Machine-learning estimates, not calculations

| formula | theory | remark | work of separation W_sep [J/m2] |
|---|---|---|---|
| orthorhombic V6Si5(011)/PuBr3-type DyCl3(010) interface | ML-predicted r2SCAN+rVV10 | this method failed a lab check: work of separation | 0.77 |
| orthorhombic Zr3AlN(010)/cubic FeCo(110) interface | ML-predicted r2SCAN+rVV10 | - | 4.22 |
| hexagonal Sm(0001)/L10 MnPt(110) interface | ML-predicted r2SCAN+rVV10 | - | 3.08 |
| WC-type MoP(0001)/cubic K2PdCl6(111) interface | ML-predicted r2SCAN+rVV10 | this method failed a lab check: work of separation | 2.35 |
| orthorhombic Y3TaO7(010)/rock-salt KF(100) interface | ML-predicted r2SCAN+rVV10 | - | 0.61 |
| hexagonal Ni3N(0001)/cubic ScB12(111) interface | ML-predicted r2SCAN+rVV10 | - | 5.53 |
| tetragonal MgAs4(100)/orthorhombic CoAsS(010) interface | ML-predicted r2SCAN+rVV10 | - | 0.44 |
| Fm-3m Au(100) on C2/c MgGeO3(110) | ML-predicted r2SCAN+rVV10 | this method failed a lab check: work of separation | 0.7 |